Estimates, from a fitted model

For each compound: ML-estimated v_L [km/s]; ML-estimated bulk modulus [GPa]; ML-estimated Debye characteristic temperature [K]
Cu2Ga0.01Te0.99Se3 | 3.43, 48.5, 216
LiLuP4O12 | 5.4, 61, 453
TiSbRh | 5.3, 139, 332
Hf2GeBi2Pd2Rh | 3.67, 127, 186
Al2Cd6Si2O13 | 5.8, 137, 400
LiHo2 | 2.92, 32.3, 181
K3Au11S16 | 2.46, 25.8, 143
LiEuTmP2 | 4.46, 58, 303